Formula; Space group; Method; Result
PdSi4Al; P-3; ML-r2SCAN; plasma frequency 3.92 eV
non-crystalline Si₀.₄₁Ta₀.₃₇Mg₀.₂₂Ox; -; an ML model of a learned potential; dens. 4.54 g cm⁻³